PtSn3Se4S4 (P-3m1, No. 164)
functional: ML-HSE06
predicted electronic band gap: 1.27 eV

LiMgAl3P4 (Pmn2_1, No. 31)
functional: ML-HSE06 with spin-orbit coupling
predicted electronic band gap: 2.37 eV

TiRhP (Pnma)
functional: ML-HSE06
predicted electronic band gap: 0.00 eV

CsCuFe2Br8 (P-1, No. 2)
functional: ML-HSE06
predicted electronic band gap: 1.95 eV

CsRb2Cu3At2O8 (P-3m1)
functional: ML-HSE06
predicted electronic band gap: 1.86 eV

KAlSnSb2 (P3m1)
functional: ML-HSE06
predicted electronic band gap: 0.73 eV

CaZn2Hg2Se6 (R3m, No. 160)
functional: ML-HSE06
predicted electronic band gap: 0.46 eV

C2PuN4 (Pbam, No. 55)
functional: ML-HSE06
predicted electronic band gap: 1.94 eV

Zn2Be2Se3S (C2, No. 5)
functional: ML-HSE06
predicted electronic band gap: 3.64 eV

SnV2O6 (P-42m, No. 111)
functional: ML-HSE06
predicted electronic band gap: 2.26 eV

Sc8AlGa3O18 (P2_1/c, No. 14)
functional: ML-HSE06
predicted electronic band gap: 5.78 eV

SnInTe (P4mm)
functional: ML-HSE06 with spin-orbit coupling
predicted electronic band gap: 0.00 eV

LiMg4Al2CuSe8 (P2_1/c, No. 14)
functional: ML-GW (G₀W₀@r²SCAN)
predicted electronic band gap: 3.14 eV

RbAc2PaNb2SeO13 (P21)
functional: ML-HSE06
predicted electronic band gap: 4.36 eV

LaRhTeO6 (P-31c, No. 163)
functional: ML-HSE06
predicted electronic band gap: 3.98 eV

Sr3N2 (P-3m1, No. 164)
functional: ML-HSE06
predicted electronic band gap: 1.28 eV

Rh3PtTl2 (Cmc2_1, No. 36)
functional: ML-HSE06
predicted electronic band gap: 0.00 eV

ZrRh2Sn3 (Pn-3m, No. 224)
functional: ML-HSE06
predicted electronic band gap: 0.00 eV

InBRhS4 (P4_122, No. 91)
functional: ML-HSE06
predicted electronic band gap: 0.03 eV

Sb2(SeO3)2(SeO4) (C2/c, No. 15)
functional: ML-HSE06
predicted electronic band gap: 4.91 eV

Cs4MnI5 (Cmc2_1, No. 36)
functional: ML-HSE06
predicted electronic band gap: 3.53 eV

Y2CuPdO6 (C2/m, No. 12)
functional: ML-HSE06
predicted electronic band gap: 2.48 eV

Na4(BH4)3Br (P2/c, No. 13)
functional: ML-HSE06
predicted electronic band gap: 7.14 eV

NaBa4B3N6 (Im-3m)
functional: ML-HSE06
predicted electronic band gap: 3.19 eV